Surrogate-model predictions

[ML-estimated r²SCAN+rVV10] P4/mbm Mo3B2(201) on P3121 Te(10-10) (remark: this method failed a lab check: work of separation): work of separation = 2.31 J m-2